Estimated by a model fitted to DFT

{"formula": "fcc Co (100) with a Ti₂O₃ (011̄2) overlayer", "xc": "estimated r²SCAN+rVV10", "work of separation W_sep [J/m2]": 2.58}